These calculated values have been blurred a little, so none is exact

monoclinic HfO2, Nb_Hf-Sn_Hf pair by approximate HSE06 -> binding energy (positive if they attract) (Nb_Hf(+1) + Sn_Hf(0) → Nb_Hf–Sn_Hf(+1)) 0.39 eV
wurtzite GaN in P63mc, single Sc atom replacing Ga and the F_N substitutional defect side by side by approximate HSE06 -> E_B (neutral) 1.16 eV